Estimates, from a fitted model

# ML-estimated thermal conductivity [W/m·K]; ML-estimated Debye temperature [kelvin]; ML-estimated energy of formation [eV per atom]; ML-estimated melting temperature [kelvin]; ML-estimated volume per atom [Å³/atom]
FeSbZr (F-43m) = 12.3 332 -0.58 1700 19.1
LiAu2F7 = 1.37 198 -1.5 550 13.4
GdGaS3 = 1.35 285 -1.6 1500 22
Hg3Sb2 = 5.1 111 0.03 500 28
FI (P21/c) = 1.23 138 -0.9 340 25
Y2.99La0.01Ga5O12 = 8.1 583 -2.9 2100 11.6
La2TbNbO7 = 0.91 417 -3.6 2300 14.4
NaTmTe2 = 1.78 191 -1.5 1600 31
NaY0.65Dy0.35F4 = 3.47 384 -4.0 1100 12.8
Ca1.008Zn0.8856Ni0.0984Fe0.005Mn0.003C2O6 = 3.62 514 -2.1 1300 10.6
Na2ZrSeO6 = 2.87 544 -2.2 1400 11.8
Na6YCdHSe5 = 0.93 227 -1.2 1000 24
AgDySe2 = 0.87 201 -1.4 1400 25
BaDyF5 = 2.23 307 -4.3 1300 14.9
CuTa1.3Sn0.7S4 (Fd-3m) = 1.09 254 -0.8 1300 19.9
PrAgP2 = 13.3 323 -0.9 1500 20
EuAl2P3 (Imm2) = 5.5 366 -1.0 1800 22
Ca2CuS2F2 = 2.08 376 -2.5 1300 16.5
Ba4GdBi3O10 = 0.93 254 -2.4 1600 18.8
SbFeGa3Cl3O7 = 3.52 322 -1.8 1100 16.0
Zn0.8Be0.2Se (F-43m) = 5.4 293 -0.9 1600 21
zirconium(IV) iodide = 0.75 113 -1.0 710 41
Cu3NbS3.95Se0.05 = 3.86 289 -0.71 1400 20
Mg8Sn3Ge0.2C0.8 = 3.37 390 -0.22 1100 23